Properties predicted by machine learning (not simulated directly).

1. K3ZnICl8 (space group Pnma): ML-r2SCAN+rVV10 formation energy -1.5 eV per atom
2. aluminum nitride (AlN) (space group P6cc), (10-10)-oriented surface: ML-r2SCAN+D4 ionization energy 5.6 eV
3. Li6ThNpNbO10 (space group R-3): ML-r2SCAN and HSE06 electronic permittivity 3.7
4. LiCd2GaS4 (space group I-42m): ML-r2SCAN hole mass 1.0 m_e